# Surrogate-model predictions for real and hypothetical materials (not calculations)

a BaGe0.5Hf0.5O3/KNb0.75Ta0.25O3 heterostructure, pseudomorphic on SrHfO3(001) was studied in an ML model of a dielectric-dependent hybrid + SOC (remark: this method failed a lab check), where its electron barrier from the first layer into the second equals -3.01 eV. Within an ML model of a dielectric-dependent hybrid + SOC, β-Al1.25Ga0.75O3/β-Al0.75In0.5Ga0.75O3 on β-Ga2O3(−201) (remark: this method failed a lab check) is found to have an electron barrier from the first layer into the second of -0.84 eV. Within an ML model of a dielectric-dependent hybrid + SOC, a PbTi0.75Zr0.25O3/Sr0.5Ca0.5Zr0.25Sn0.75O3 heterostructure, pseudomorphic on KTa0.25Nb0.75O3(001) (remark: this method failed a lab check) is found to have an electron barrier from the first layer into the second of 1.44 eV. Within an ML model of a dielectric-dependent hybrid + SOC, an YGaO3/strontium titanate heterostructure, pseudomorphic on Na0.5Ag0.5TaO3(001) (remark: this method failed a lab check) is found to have an electron barrier from the first layer into the second of -2.06 eV.